Machine-learning estimates for possibly hypothetical materials (not simulated directly):

With ML-r2SCAN+rVV10, we obtain for Ba3AlSb3 (Cmce) an effective mass of holes of 0.70 m0. Calculations on Sn$_4$SiS$_6$ (Cc) with ML-r2SCAN+rVV10 yield an effective mass of holes of 1.09 m0. With ML-r2SCAN, we obtain for Ba$_3$Lu$_2$In$_2$O$_9$ (R32) an effective mass of holes of 2.07 m0. Calculations on Ba2Sr4Ga6S15 (Pbca) with ML-r2SCAN yield an effective mass of holes of 4.7 m0. Calculations on Sr2PuHfSe6 (C2/m) with ML-r2SCAN yield an effective mass of holes of 1.02 m0. Calculations on Ba$_2$CaS$_3$ (Immm) with ML-r2SCAN+rVV10 yield an effective mass of holes of 0.88 m0. Calculations on Sr6Y2MoO15 (P-3m1) with ML-r2SCAN yield an effective mass of holes of 3.8 m0. Calculations on Ag$_3$AsS$_4$ (I-42m) with ML-r2SCAN yield an effective mass of holes of 1.00 m0.